Approximate values from a learned model

With ML-DFT-r2SCAN, we obtain for V_Ti^0 in cubic TiC (Fm-3m) (Ti-rich regime) an E_f of 8.07 eV.